Surrogate-model predictions

{"compound": "ferroelectric orthorhombic HfO2", "system": "defect pair of a vanadium interstitial and a Mn interstitial", "method": "ML-estimated HSE", "E_bind (isolated defects minus complex) for Fermi energy at mid-gap [eV]": 0.24}